These calculated values have been blurred a little, so none is exact

approximate HSE06 predicts that interstitial H next to interstitial N in wurtzite AlN (space group P63mc) has a +1/0 thermodynamic level below the CBM of 3.96 eV.

approximate HSE06 gives the Zr monovacancy with an empty O lattice site as its nearest neighbour in ZrSiO4 (space group I41/amd) (remark: v_O–v_Zr(-4) may not be converged) a ε(-2/-4) measured down from the conduction band edge of 1.72 eV.

approximate HSE06 predicts that Ga on In's site next to interstitial O in bixbyite In2O3 has a +1/0 thermodynamic level below the CBM of 1.76 eV.

approximate HSE06 gives Al on Ga's site next to Li on Zn's site in InGaZnO4 (space group P2/m) (an ordered alloy) a depth of the 0/-1 level below the CBM of 2.42 eV.

approximate HSE06 gives Ge replacing an Y atom beside Ca at an Y site in bixbyite Y2O3 (remark: some electrons of Ca_Y–Ge_Y(-3) may be the host's own; some electrons of Ca_Y–Ge_Y(-4) may be the host's own) a depth of the -3/-4 level below the CBM of 0.37 eV.

approximate HSE06 gives the Be_B-C_As complex in cubic BAs an energy of the -1/-2 transition below the conduction band bottom of 1.44 eV.

approximate HSE06 predicts that a vacancy on the Hf sublattice paired with one H atom in an interstitial position at nearest-neighbour distance in HfZrO4 (space group Pc) (an ordered alloy) has a -1/-3 level below the conduction band minimum of 3.81 eV.

approximate HSE06 predicts that a complex of one N atom in place of a host O atom and substitutional Si on the Ga site at nearest-neighbour separation in monoclinic Ga2O3 (remark: the host may rearrange around N_O–Si_Ga(+6); N_O–Si_Ga(+6) may not be converged; N_O–Si_Ga(+5) is lower with its parts further apart; N_O–Si_Ga(+5) has rearranged away from the named sites; the host may rearrange around N_O–Si_Ga(+5); N_O–Si_Ga(+5) may not be converged) has a E_C − ε(+6/+5) of 3.47 eV.

approximate HSE06 predicts that C in place of one B atom paired with an O_N substitution in cubic BN has a E_C − ε(+1/0) of 1.02 eV.

approximate HSE06 gives C at a site normally held by O and Ta occupying one Hf site on neighbouring sites in monoclinic HfO2 a +3/+2 transition level relative to the CBM (downward) of 3.54 eV.

approximate HSE06 predicts that F on O's site next to a vacancy of Al in rhombohedral LaAlO3 (space group R-3c) (remark: the host may rearrange around F_O–v_Al(+2); the host may rearrange around F_O–v_Al(+1)) has a E_C − ε(+2/+1) of 4.5 eV.

approximate HSE06 predicts that Al substituting for Si as a nearest neighbour of the Al-on-Si substitution in hafnon, HfSiO4 (remark: the host may rearrange around Al_Si–Al_Si(+1)) has a CBM-referenced depth of ε(+1/0) of 6.66 eV.

approximate HSE06 predicts that a nearest-neighbor pair of a nickel interstitial and substitutional bismuth on the silicon sublattice in diamond cubic Si has a E_C − ε(+1/0) of -0.22 eV.

approximate HSE06 gives a complex of substitutional Ge on the La sublattice and N on the O site in hexagonal La2O3 a +3/+2 thermodynamic level below the CBM of 3.54 eV.